Surrogate-model predictions

At the surrogate HSE06 level, the Li_i defect adjacent to a single F interstitial in monoclinic HfO2 (remark: shallow levels aren't counted) shows a 0/-2 level relative to the VBM of 5.68 eV.
At the estimated HSE06 level, a nearest-neighbor pair of Y at a Zr site and Ca replacing a Hf atom in Hf0.5Zr0.5O2 in hafnia's polar orthorhombic form, with Hf and Zr in alternate (001) planes shows a binding energy (positive if they attract) (Ca_Hf(0) + Y_Zr(+1) → Ca_Hf–Y_Zr(+1)) of 0.8 eV.
At the ML-HSE06 level, Zr interstitial in charge state +4 in Si2N2O (orthorhombic) shows a migration barrier of 1.53 eV.
At the surrogate r2SCAN level, the Nb_Ge-V_Ge pair carrying total charge 0 in Ge (diamond-cubic) shows a migration barrier of 1.47 eV.
According to ML-estimated HSE06, interstitial Cr in the +2 charge state in SiC (P63mc) (4H) has an energy barrier for diffusion (excluding formation) of 3.07 eV.
According to ML-r2SCAN, the -2 state of Ru on Si moving with a neighbouring V_Si in Si (Fd-3m) (diamond-cubic) has a rate-limiting migration barrier of 1.74 eV.
According to ML-HSE06, the Co_i-H_i pair in monoclinic ZrO2 has a binding energy (positive if they attract) (Co_i(-1) + H_i(-1) → Co_i–H_i(-2)) of 0.21 eV.
According to surrogate HSE06, the Zn_Y-V_O pair in bixbyite Y2O3 has an association energy for Zn_Y(-1) + v_O(0) → Zn_Y–v_O(-1) of 0.88 eV.
At the ML-estimated r2SCAN level, Ru atom at an interstitial site with charge +4 in ZnO (wurtzite) shows a migration enthalpy of 1.54 eV.
According to surrogate HSE06, Ge substituting for Mo adjacent to the Be_Mo substitutional defect in molybdenite (MoS2) (P63/mmc) (remark: shallow levels aren't counted) has a thermodynamic -2/-3 level above the valence band of 1.21 eV.
According to ML-estimated HSE06, Co migration by the interstitial mechanism in SnO2 (P42/mnm) (rutile, charge +1) has an activation energy for migration of 0.44 eV.
According to ML-HSE06, a complex of the K_i defect and a single O vacancy at nearest-neighbour separation in α-Al2O3 has a E_B (neutral) of 2.47 eV.
According to ML-predicted r2SCAN, Zn-site Hf with an adjacent Zn vacancy in the -2 charge state in ZnSe (F-43m) (zinc-blende) has a hopping barrier for long-range diffusion of 1.65 eV.
According to ML-predicted HSE06, Cd at a site normally held by Zn in the first coordination shell of an extra O atom between lattice sites in InGaZnO4 (P2/m) (an ordered alloy) (remark: shallow levels aren't counted) has a ε(0/-2) above the valence band maximum of 2.66 eV.
According to ML-HSE06, Sr on B's site next to a vacancy of N in c-BN (remark: shallow levels aren't counted) has a +1/0 level below the conduction band minimum of 3.99 eV.
At the surrogate HSE06 level, a K interstitial beside substitutional F on the O sublattice in alpha-quartz SiO2 (P3221) (remark: shallow levels aren't counted) shows a ε(0/-2) above the valence band maximum of 7.47 eV.
According to estimated HSE06, the B_Mg–V_Mg complex with charge -1 in MgO (Fm-3m) (rock-salt) has a migration enthalpy of 2.14 eV.
At the surrogate HSE06 level, the Cl_i defect and substitutional N on the O site on neighbouring sites in hexagonal La2O3 shows a binding energy (positive if they attract) (N_O(-1) + Cl_i(+1) → N_O–Cl_i(0)) of 0.96 eV.
At the estimated r2SCAN level, the +2 state of interstitially diffusing Ta in zinc-blende BAs shows a migration barrier of 2.79 eV.
At the surrogate HSE06 level, Na on In's site next to Ta on In's site in bixbyite In2O3 shows a binding energy (positive if they attract) (Fermi level at the host's own trapped hole's level) of 0.29 eV.
At the ML-estimated HSE06 level, Re at a site normally held by Ga and substitutional Br on the O site side by side in beta-Ga2O3 (C2/m) (remark: shallow levels aren't counted) shows a transition level above valence band (+3/+2) of 2.02 eV.
According to ML-predicted HSE06, the Fe_Ga-Co_i complex in zinc-blende GaAs (remark: shallow levels aren't counted) has a +1/0 charge-state transition energy above the VBM of 0.13 eV.
At the ML-HSE06 level, the 1NN complex of F at a site normally held by S with Sb on the Zn sublattice in zinc-blende ZnS shows a binding energy for F_S(-1) + Sb_Zn(-1) → F_S–Sb_Zn(-2) of 1.13 eV.
At the estimated HSE06 level, the Sb_Hf-Y_Si complex in hafnon (HfSiO4) shows an equilibrium binding energy at the valence band's top of -0.08 eV.